Learned estimates of DFT results:

When Ba<sub>3</sub>Si<sub>2</sub>Ag<sub>6</sub>GeS<sub>12</sub> in Fmmm, No. 69 is calculated with ML-r²SCAN+rVV10 shifted to the HSE06 gap, the estimated blueshift of the absorption onset from the bandgap is 0.921 eV.
When MnIn<sub>2</sub>NaCl<sub>6</sub> in I4/m, No. 87 is calculated with ML-r²SCAN+U+rVV10 shifted to the HSE06 gap, the estimated blueshift of the absorption onset from the bandgap is 0.134 eV.
When Lu4O4Se3 in Amm2 is calculated with ML-r²SCAN shifted to the HSE06 gap, the estimated blueshift of the absorption onset from the bandgap is 0.303 eV.
When Y2AgSbSe5 in Cmc21 is calculated with ML-r²SCAN+rVV10 shifted to the HSE06 gap, the estimated blueshift of the absorption onset from the bandgap is 0.473 eV.
When FeBiAsO<sub>6</sub> in P-3, No. 147 is calculated with ML-r²SCAN+U shifted to the HSE06 gap, the estimated blueshift of the absorption onset from the bandgap is 0.159 eV.
We ran ML-r²SCAN+rVV10 shifted to the HSE06 gap on (C<sub>4</sub>H<sub>4</sub>N<sub>2</sub>)(C<sub>6</sub>H<sub>2</sub>O<sub>4</sub>Cl<sub>2</sub>) in P-1, No. 2 and found that its estimated blueshift of the absorption onset from the bandgap is 0.080 eV.
We ran ML-r²SCAN shifted to the HSE06 gap on LiBa2CuAs2 in P-6m2 and found that its estimated blueshift of the absorption onset from the bandgap is 0.408 eV.
When La<sub>8</sub>As<sub>2</sub>O<sub>8</sub>Se in C2/m, No. 12 is calculated with ML-r²SCAN+rVV10 shifted to the HSE06 gap, the estimated blueshift of the absorption onset from the bandgap is 0.102 eV.
We ran ML-r²SCAN shifted to the HSE06 gap on ReTm<sub>6</sub>O<sub>12</sub> in R-3, No. 148 (remark: 4f levels left out) and found that its estimated blueshift of the absorption onset from the bandgap is 0.178 eV.
When YMnFeO4 in Ima2 is calculated with ML-r²SCAN shifted to the HSE06 gap, the estimated blueshift of the absorption onset from the bandgap is 0.115 eV.
When Na<sub>2</sub>Ca<sub>2</sub>P<sub>2</sub>O<sub>7</sub>F<sub>2</sub> in C2/c, No. 15 is calculated with ML-r²SCAN shifted to the HSE06 gap, the estimated blueshift of the absorption onset from the bandgap is 0.909 eV.
We ran ML-r²SCAN shifted to the HSE06 gap on TaMoGaO<sub>6</sub> in P4<sub>2</sub>nm, No. 102 and found that its estimated blueshift of the absorption onset from the bandgap is 0.098 eV.